Estimates from a network trained on simulations (not simulated directly).

Calculations on MgAu8Y2 (C2/m) with ML-r²SCAN yield a plasma frequency ω_p of 4.5 eV.
With ML-r²SCAN, we obtain for a neutral Tl vacancy in Th3TlC (Pm-3m) (Tl-rich) a defect formation energy of 3.0 eV.
With ML-r²SCAN, we obtain for the C–Zr antisite pair in ZrBe2C2 (P-3m1) (charge: 0) a total energy change on exchanging the positions of two nearby atoms of 12.2 eV.
Calculations on a neutral W monovacancy (V_W) in CuWO3Cl2 (P2_1/m) (W-rich conditions) with ML-r²SCAN yield a defect formation energy of 12.4 eV.
Calculations on a (010)-oriented Na7Ni8CdOF23 surface (P1) with ML-r²SCAN+rVV10 yield a surface energy of 0.8 J/m².
With ML-HSE06 + SOC, we obtain for the In0.375Ga0.625As0.0625Sb0.9375–GaSb heterointerface (substrate: GaAs(001)) (remark: this method failed a lab check) a VBO (In0.375Ga0.625As0.0625Sb0.9375 relative to GaSb) of 0.1 eV.
Calculations on rock-salt LiF(100) on an antiperovskite Ti3AlN(100) substrate with ML-r²SCAN+rVV10 (remark: this method failed a lab check) yield a work of separation per unit area of 0.9 J/m².
Calculations on V2WO8 (P21/c) with ML-r²SCAN+U yield a shear modulus of 39 GPa.
With ML-r²SCAN, we obtain for ordered In0.75Al1.25O3 (Cm) a shear modulus of 79 GPa.
Calculations on the (021) surface of LiBaLaTe3 (Cmcm) with ML-r²SCAN yield a surface energy of 0.4 J/m².
Calculations on KPaO3 (Pm-3m) with ML-r²SCAN+rVV10 yield an estimated bandgap of 3.4 eV.
With ML-HSE06 + SOC, we obtain for the AlGaN (Al fraction 0.5625)–InAlN (In fraction 0.0625) heterointerface (substrate: GaN(0001)) (remark: this method failed a lab check) a CBO (In0.0625Al0.9375N relative to Al0.5625Ga0.4375N) of 0.3 eV.
Calculations on PtAs2O4 (P4_2/mbc) with ML-r²SCAN+U and HSE06 yield a low-frequency dielectric constant of 7.
With ML-r²SCAN, we obtain for NaY3In4 (R-3m) an E_form of -0.5 eV per atom.
With ML-r²SCAN+rVV10 with HSE06 band edges, we obtain for P21/c TlAsS2(001) on Pm-3m BaSnO3(100), fit 2 a VBO (TlAsS2 relative to BaSnO3) of 1.5 eV.
Calculations on glassy Si0.72Ge0.28O0.92N0.72 with ML-r²SCAN with HSE06's shift (remark: a learned potential made the glass; this method failed a lab check) yield an estimated Tauc optical gap of 4.4 eV.
Calculations on the cubic CdF2(111)/rhombohedral KLaTe2(0001) interface with ML-r²SCAN+rVV10 with HSE06 band edges yield a VBO (CdF2 relative to KLaTe2) of -5.2 eV.
With an ML model of a learned potential, we obtain for glassy As34Te28Ga21W12Si5 a volumetric mass density of 5.1 g/cc.
Calculations on the (311) surface of AcLa2Zn2GaSn (Fm-3m) with ML-GGA-PBEsol yield a surface energy of 0.9 J/m².
With ML-r²SCAN, we obtain for AgMg3Te4 (P-43m) an E_form of -0.7 eV per atom.
With ML-HSE, we obtain for Rb2KCrCl6 (Fm-3m) an estimated bandgap of 4.1 eV.
With an ML model of a learned potential, we obtain for glassy SiO2-MgO (molar ratio 51:49) a volumetric mass density of 2.6 g/cc.
Calculations on NiSi2(110)/GaSe monolayer with ML-r²SCAN+rVV10 with HSE06 band edges (remark: this method failed a lab check) yield an n-type Schottky barrier height of 1.3 eV.
Calculations on the Ge–Fe antisite pair in Ba2Fe2GeO7 (P2_1) (charge: 0) with ML-r²SCAN+U yield a total energy change on exchanging the positions of two nearby atoms of 0.9 eV.